Estimated by a model fitted to DFT

| Crystal | Theory | Interfacial work of separation [J m-2] |
|---|---|---|
| Co (100) [Fm-3m]/Nb5Se4 (110) [I4/m] | ML-estimated r2SCAN+rVV10 | 2.19 |